Rough figures, taken from calculations and perturbed at random

Within approximate HSE06, yttrium in place of one hafnium atom beside substitutional barium on the hafnium sublattice in monoclinic HfO2 (remark: Ba_Hf–Y_Hf(0) has rearranged away from the named sites; the host may rearrange around Ba_Hf–Y_Hf(0); the host may rearrange around Ba_Hf(0)) is found to have a binding energy, neutral complex from neutral partners of 0.8 eV.
Within approximate HSE06, a C_O substitution next to substitutional Fe on the Ga sublattice in beta-Ga2O3 is found to have a binding energy (positive if they attract) (between neutral defects) of -0.49 eV.